Source of all values: a machine-learned model estimating the named method's output, not calculations or measurements. Some random noise has been added.

Entry for the first-neighbour pair formed by interstitial Li and a single La atom replacing Hf in HfO2 (P21/c): estimated HSE06 neutral-pair binding energy (positive when the pair is more stable than its separate neutral parts) = about 5.06 eV.
Going by estimated HSE06, the pair binding energy (energy of the isolated neutral defects minus that of the neutral pair) for the Na-on-B substitution next to substitutional In on the B site in BN (P63/mmc) should be 2.2 eV.
Note that the estimated r2SCAN work of separation (relaxed, with the impurity staying on whichever surface gives the lower energy) for the TiAl(101)-on-rock salt-type LiCl(110) interface carrying an amount of S equivalent to 0.38 ML (remark: not checked against measurements) is about 0.1 J/m2.
Result for a defect pair in germanium with the Li_Ge substitutional defect next to interstitial Cr, estimated HSE06 level, pair dissociation energy (energy needed to split the neutral pair into isolated neutral defects): about 2.3 eV.
